compound & space group & system & method & polycrystalline lattice thermal conductivity (100 nm grain size) [W/m·K] \\
\hline
Ba3Ca9Gd8O28 & P3m1 & at 300 K & ML-r²SCAN & 1.76 \\
hexagonal RbTe & P6$_{3}$/mmc, #194 & 300 K & ML-r2SCAN+rVV10 & 0.45 \\
monoclinic CrCo$_{2}$O$_{6}$ & C2/m, #12 & 300 K & ML-r2SCAN+U & 31.4 \\
Lu2GaPO7 & Pm & at 300 K & ML-r²SCAN & 3.41 \\